# Learned estimates of DFT results for real and hypothetical materials (not simulated directly)

formula & space group & functional & plasma energy [eV] \\
\hline
Cu23O12 & P-3m1 & ML-DFT-r2SCAN & 1.14 \\
Ba3Ni4Ge4 & Immm & ML-DFT-r2SCAN & 3.04 \\
Co6Mn6Y & Immm & ML-DFT-r2SCAN & 2.48 \\
MnCuGe & Pnma & ML-DFT-r2SCAN & 3.43 \\
CaRhAl & Pnma & ML-DFT-r2SCAN & 4.11 \\
Sc$_{2}$Co$_{2}$Ge & Immm & ML-DFT-r2SCAN & 3.27 \\
Co$_{2}$VAl & P4/mmm & ML-DFT-r2SCAN & 3.52 \\
InGaS & P31m & ML-DFT-r2SCAN & 4.24 \\